Machine-learning estimates for known or invented materials (not calculations).

Al0.875Ga0.125As0.5Sb0.5/In0.125Al0.4375Ga0.4375Sb on GaAs(001) by ML-HSE06 + SOC (remark: this method failed a lab check) → CBO (In0.125Al0.4375Ga0.4375Sb relative to Al0.875Ga0.125As0.5Sb0.5) -0.04 eV
InxGa1−xAs (x = 0.1875)–In0.125Al0.875P0.8125Sb0.1875 heterointerface grown on GaAs0.8125Sb0.1875(001) by ML-HSE06 + SOC (remark: this method failed a lab check) → CBO (In0.125Al0.875P0.8125Sb0.1875 relative to In0.1875Ga0.8125As) 0.19 eV
In0.8125Ga0.1875As/Al0.875Ga0.125As0.6875Sb0.3125 on GaAs(001) by ML-HSE06 + SOC (remark: this method failed a lab check) → CBO (Al0.875Ga0.125As0.6875Sb0.3125 relative to In0.8125Ga0.1875As) 0.71 eV
Zn0.625Cd0.375S0.625Se0.3125Te0.0625–ZnxCd1−xSe (x = 0.8125) heterointerface grown on Hg0.3125Zn0.6875S0.9375Se0.0625(110) by ML-HSE06 + SOC (remark: this method failed a lab check) → CBO (Zn0.8125Cd0.1875Se relative to Zn0.625Cd0.375S0.625Se0.3125Te0.0625) 0.16 eV
Al0.1875Ga0.8125As0.75P0.25–zinc telluride heterointerface grown on InP(001) by ML-HSE06 + SOC (remark: this method failed a lab check) → CBO (ZnTe relative to Al0.1875Ga0.8125As0.75P0.25) 0.91 eV
AlAs0.625Sb0.375/In0.1875Al0.75Ga0.0625As0.625Sb0.375 on InP(001) by ML-HSE06 + SOC (remark: this method failed a lab check) → CBO (In0.1875Al0.75Ga0.0625As0.625Sb0.375 relative to AlAs0.625Sb0.375) 0.16 eV
InxGa1−xSb (x = 0.1875)–Al0.5Ga0.5As0.4375Sb0.5625 heterointerface grown on GaSb(001) by ML-HSE06 + SOC (remark: this method failed a lab check) → CBO (Al0.5Ga0.5As0.4375Sb0.5625 relative to In0.1875Ga0.8125Sb) 0.18 eV
InAs1−xPx (x = 0.875)–Al0.25Ga0.75P0.6875Sb0.3125 heterointerface grown on Ge(110) by ML-HSE06 + SOC (remark: this method failed a lab check) → CBO (Al0.25Ga0.75P0.6875Sb0.3125 relative to InAs0.125P0.875) 0.45 eV
GaAs1−xSbx (x = 0.1875)–GaP1−xSbx (x = 0.5625) heterointerface grown on Si0.25Ge0.75(110) by ML-HSE06 + SOC (remark: this method failed a lab check) → CBO (GaP0.4375Sb0.5625 relative to GaAs0.8125Sb0.1875) 0.03 eV
gallium arsenide–Al0.375Ga0.625As0.75P0.25 heterointerface grown on In0.125Ga0.875P(110) by ML-HSE06 + SOC (remark: this method failed a lab check) → CBO (Al0.375Ga0.625As0.75P0.25 relative to GaAs) -0.06 eV
Al0.6875Ga0.3125As0.4375P0.5625/AlAs0.75P0.25 on GaAs(001) by ML-HSE06 + SOC (remark: this method failed a lab check) → CBO (AlAs0.75P0.25 relative to Al0.6875Ga0.3125As0.4375P0.5625) -0.02 eV
AlAs0.6875Sb0.3125/Si0.0625Ge0.90625Sn0.03125 on Ge(110) by ML-HSE06 + SOC (remark: this method failed a lab check) → CBO (Si0.0625Ge0.90625Sn0.03125 relative to AlAs0.6875Sb0.3125) 0.16 eV
In0.0625Al0.5625Ga0.375As–Al0.4375Ga0.5625As0.625P0.375 heterointerface grown on GaAs(001) by ML-HSE06 + SOC (remark: this method failed a lab check) → CBO (Al0.4375Ga0.5625As0.625P0.375 relative to In0.0625Al0.5625Ga0.375As) -0.12 eV
Al0.5Ga0.5As0.8125P0.1875–Al0.6875Ga0.3125As0.5625P0.4375 heterointerface grown on GaAs(001) by ML-HSE06 + SOC (remark: this method failed a lab check) → CBO (Al0.6875Ga0.3125As0.5625P0.4375 relative to Al0.5Ga0.5As0.8125P0.1875) -0.21 eV
InxGa1−xAs (x = 0.9375)–AlAs1−xSbx (x = 0.75) heterointerface grown on In0.5625Al0.4375P(110) by ML-HSE06 + SOC (remark: this method failed a lab check) → CBO (AlAs0.25Sb0.75 relative to In0.9375Ga0.0625As) 0.50 eV
GaSb/In0.8125Al0.1875Sb on GaSb(001) by ML-HSE06 + SOC (remark: this method failed a lab check) → CBO (In0.8125Al0.1875Sb relative to GaSb) 0.06 eV